Output of a DFT surrogate for real and hypothetical materials (not simulated directly):

Calculations on the V_Li⁰ defect in Bi₂SrLi₂Na₂ (R3̄m) (under lithium-rich conditions) with ML-r2SCAN+rVV10 yield a defect formation energy of 1.24 eV.
With ML-r2SCAN+rVV10, we obtain for Bi₄In₅ZrSb₃As (R3) an estimated band gap of 0.00 eV.
With ML-r2SCAN with HSE06's shift, we obtain for amorphous Al51Hf23Nb21Sc5 oxide (remark: a learned potential made the glass; this method failed a lab check) an estimated Tauc gap of 4.46 eV.
With ML-r2SCAN with hybrid band edges, we obtain for the La₀.₉Y₀.₁O₁.₀₉N₀.₂₇/GaN interface (remark: a learned potential made the glass; this method failed a lab check) an electron barrier of 0.81 eV.
With ML-HSE06 + spin-orbit coupling, we obtain for the InₓGa₁₋ₓAs (x = 0.5625)–Al₀.₄₃₇₅Ga₀.₅₆₂₅As₀.₂₅Sb₀.₇₅ heterointerface, coherently strained to (001)-oriented GaAs (remark: this method failed a lab check) a hole barrier from the first layer into the second of -0.54 eV.
With ML-DFT-r2SCAN, we obtain for YInAl2O6 (Pmc21) an estimated band gap of 4.18 eV.
With ML-r2SCAN+rVV10, we obtain for Mo(110) bonded to LiAlO₂(100) (remark: this method failed a lab check) a work of separation of 0.95 J/m².
Calculations on SnCo₂ (Cmcm) with ML-DFT-PBEsol yield a resistivity at 300 K of 28.3 μΩ cm.
With ML-r2SCAN+rVV10, we obtain for amorphous As21Sb16Te31Se32 (remark: a learned potential made the glass) a Young's modulus of 18.3 GPa.
Calculations on CaIn₂(CO₃)₂(OH)₄·4H₂O (P1̄) with ML-r2SCAN+rVV10 yield a mean electron mass of 0.55 electron masses.
With ML-r2SCAN+rVV10 with HSE06 band edges, we obtain for CuAu(101) bonded to layered boron nitride-type BN(0001) an electron barrier of 3.53 eV.
With ML-DFT-r2SCAN, we obtain for AgCd2TlS4 (Cm) an electronic permittivity by r2SCAN of 7.71.
Calculations on α-W(111) on a Ta₃N₅(110) substrate with ML-r2SCAN+rVV10 with HSE06 band edges (remark: this method failed a lab check) yield an electron barrier of 0.26 eV.
Calculations on AgKFr₂F₆ (Fm3̄m) with ML-DFT-r2SCAN yield a static permittivity of 7.2.
With ML-r2SCAN+rVV10, we obtain for RuSn₃KF₃ (Pm3̄m) a bulk modulus of 69 GPa.
Calculations on ScB₁₂/CdSe(0001) with ML-DFT-r2SCAN yield an interface energy of 1.28 J/m².